{"compound": "orthorhombic CsAs₂Se₃", "space_group": "Pnma", "system": "F_Se defect, in the growth environment that most promotes this defect", "method": "ML-r2SCAN+rVV10 with HSE06 band edges", "remark": "further charges may be stable", "ΔH_f (E_F = E_VBM + E_g/2) [eV]": 0.9}
{"compound": "HgCdGeS4", "space_group": "I-4", "system": "Ge vacancy, in the growth that favours it most", "method": "ML-r2SCAN+rVV10 with HSE06 band edges", "remark": "further charges may be stable", "ΔH_f (E_F = E_VBM + E_g/2) [eV]": 1.9}